Compound; Symmetry; Method; Result
NiZr3S6; P-31c; ML-r2SCAN meta-GGA; estimated bandgap 0.00 eV
Mg5RhIn6; Immm; ML-r2SCAN meta-GGA; Drude plasma energy ħΩ_p 5.91 eV